Machine-learning estimates, not calculations

{"formula": "P21/m TiS3(10-1) on R-3m Th3N4(0001)", "xc": "ML-predicted r2SCAN+rVV10", "work per unit area to separate the interface into two free surfaces [J m-2]": 0.8}
{"formula": "Im-3m Na(110) on P4/mmm Ba2Nb5O9(001)", "xc": "ML-predicted r2SCAN+rVV10", "work per unit area to separate the interface into two free surfaces [J m-2]": 1}
{"formula": "film of YCu5(0001) on LuPd(111)", "xc": "ML-predicted r2SCAN+rVV10", "work per unit area to separate the interface into two free surfaces [J m-2]": 3.4}
{"formula": "film of Ti5Al2C3(0001) on MoSi2(110)", "xc": "ML-predicted r2SCAN+rVV10", "work per unit area to separate the interface into two free surfaces [J m-2]": 4.7}
{"formula": "film of NiSi3P4(100) on ScAlN2(010) [wurtzite (10-10)]", "xc": "ML-predicted r2SCAN+rVV10", "work per unit area to separate the interface into two free surfaces [J m-2]": 1.4}
{"formula": "film of GaGeTe(0001) on Ge(110)", "xc": "ML-predicted r2SCAN+rVV10", "work per unit area to separate the interface into two free surfaces [J m-2]": 0.3}
{"formula": "film of TaRu(111) on ScPd3(110)", "xc": "ML-predicted r2SCAN+rVV10", "work per unit area to separate the interface into two free surfaces [J m-2]": 4.7}
{"formula": "P-6m2 MoP(10-10) on F-43m ScNiSb(110)", "xc": "ML-predicted r2SCAN+rVV10", "remark": "this method failed a lab check: work of separation", "work per unit area to separate the interface into two free surfaces [J m-2]": 2.2}
{"formula": "film of NbSe2(0001) on HfN(100)", "xc": "ML-predicted r2SCAN+rVV10", "work per unit area to separate the interface into two free surfaces [J m-2]": 1.9}
{"formula": "film of Cu(111) on MgB2(0001)", "xc": "ML-predicted r2SCAN+rVV10", "work per unit area to separate the interface into two free surfaces [J m-2]": 4}
{"formula": "film of SnF4(001) on CuScO2(11-22)", "xc": "ML-predicted r2SCAN+rVV10", "work per unit area to separate the interface into two free surfaces [J m-2]": 1.3}
{"formula": "film of Re(0001) on SrMg2N2(10-11)", "xc": "ML-predicted r2SCAN+rVV10", "remark": "this method failed a lab check: work of separation", "work per unit area to separate the interface into two free surfaces [J m-2]": 1.8}